Machine-learning estimates, not calculations

- diamond-cubic Ge in Fd-3m, complex of a B atom occupying a Ge site and a Co_i interstitial: ML-HSE06 pair binding energy for a Fermi level at mid-gap 0.39 eV
- beta-Si3N4 in P63/m, B_Si-V_Si complex: ML-HSE06 (remark: shallow levels aren't counted) depth of the -2/-3 level below the CBM 3.37 eV
- θ-Al2O3, vacancy on the Al site next to the Al vacancy: ML-HSE06 binding energy (positive if they attract) (v_Al(-3) + v_Al(-3) → v_Al–v_Al(-6)) -2.32 eV
- 2H-WS2 in P63/mmc, Ga substituting for W immediately neighbouring Al at a site normally held by W: ML-HSE06 (remark: shallow levels aren't counted) transition level above valence band (-1/-2) 0.57 eV
- beta-Ga2O3 in C2/m, Be-on-Ga substitution next to the Mo_Ga substitutional defect: surrogate HSE06 (remark: shallow levels aren't counted) transition level above valence band (+1/0) 2.48 eV
- Y2O3 in Ia-3, Cl_O bound to a nearest-neighbour O vacancy with charge -1, bixbyite: surrogate HSE06 rate-limiting migration barrier 3.17 eV
- zinc-blende SiC, vacancy of C next to interstitial Cl: estimated HSE06 (remark: shallow levels aren't counted) thermodynamic +3/+2 level above the valence band 0.58 eV
- YF3 in Pnma, Be migration by the interstitial mechanism, orthorhombic, charge +2: ML-estimated r2SCAN hopping barrier for long-range diffusion 0.86 eV